Surrogate-model predictions

According to ML-predicted HSE06 hybrid DFT, a Ge–Cl defect pair (GeTi–ClO) in anatase titania in I41/amd, tetragonal (remark: shallow levels aren't counted) has a transition level above valence band (+7/+3) of 0.77 eV.